Predictions of a model fitted to DFT.

Ge4Pt3Y2Zn (P-4m2, #115) | ML-r²SCAN | cohesive energy 5.08 eV/atom
C7H5N3OSe (P2/m) | ML-r2SCAN+rVV10 | cohesive energy 4.99 eV/atom
AlCu4Ga3Y2 (P-4m2, #115) | ML-r²SCAN | cohesive energy 4.07 eV/atom
BMg2Pd3Pt2 (Amm2, #38) | ML-r²SCAN | cohesive energy 4.77 eV/atom
IrRh2O3F3 (R-3m) | ML-r²SCAN | cohesive energy 4.46 eV/atom
B3C4Y4 (P-1, #2) | ML-r²SCAN | cohesive energy 6.52 eV/atom
Hf4MgN2Zn (P-6m2, #187) | ML-r²SCAN | cohesive energy 5.78 eV/atom
Y3ZrNp2Cu3S12 (P-1) | ML-r²SCAN | cohesive energy 5.25 eV/atom
Ti12NiGe4Ru3W4 (Pm) | ML-r²SCAN | cohesive energy 5.79 eV/atom
LiO11Ru2Se3 (P2_1, #4) | ML-r²SCAN | cohesive energy 4.13 eV/atom
Br5Cs2LiPb (Cmc2_1, #36) | ML-r2SCAN+rVV10 | cohesive energy 3.17 eV/atom
BaLa2N2O (Pca2_1, #29) | ML-r2SCAN+rVV10 | cohesive energy 5.83 eV/atom
Ga5TiV4 (R3m, #160) | ML-r²SCAN | cohesive energy 4.05 eV/atom
C17H17Li3O4 (P1, #1) | ML-r2SCAN+rVV10 | cohesive energy 4.95 eV/atom
Be3HgO8Rb3V (I-42m, #121) | ML-r²SCAN | cohesive energy 4.87 eV/atom
CuGeSe2 (Cm, #8) | ML-r2SCAN+rVV10 | cohesive energy 3.62 eV/atom
strontium monoaluminate (SrAl2O4) (Ama2, #40) | ML-r²SCAN | cohesive energy 6.22 eV/atom
AgCuPd3 (P-1, #2) | ML-r²SCAN | cohesive energy 3.88 eV/atom
Ba2Ga2In (I-4) | ML-r2SCAN+rVV10 | cohesive energy 3.08 eV/atom
C2Mg3 (R-3m, #166) | ML-r2SCAN+rVV10 | cohesive energy 4.19 eV/atom
BaO8P2Pd (P-3, #147) | ML-r²SCAN | cohesive energy 5.15 eV/atom
CeRb2Se6Y2 (C2/m, #12) | ML-r2SCAN+rVV10 | cohesive energy 4.78 eV/atom
I6InNa3Sb2 (C2/m, #12) | ML-r2SCAN+rVV10 | cohesive energy 2.50 eV/atom
Pt2ScZn (I4/mmm, #139) | ML-r²SCAN | cohesive energy 5.26 eV/atom
GdTmCo2Si2C (P-31m) | ML-r²SCAN | cohesive energy 5.63 eV/atom
AgClHgTe (Pbam, #55) | ML-r2SCAN+rVV10 | cohesive energy 2.30 eV/atom
Ag3Pd21Sr4Y2 (P4/mmm, #123) | ML-r²SCAN | cohesive energy 4.12 eV/atom
Ag3Ca3CuIn8Sr4 (P-4m2, #115) | ML-r²SCAN | cohesive energy 2.79 eV/atom
BiFe3O3 (I4_132, #214) | ML-r²SCAN | cohesive energy 4.52 eV/atom
PSSb2Sc4 (P2/m, #10) | ML-r2SCAN+rVV10 | cohesive energy 5.15 eV/atom
MgSnY (P-62m, #189) | ML-r²SCAN | cohesive energy 3.63 eV/atom
BaMg2As2 (P-3m1) | ML-r²SCAN | cohesive energy 3.42 eV/atom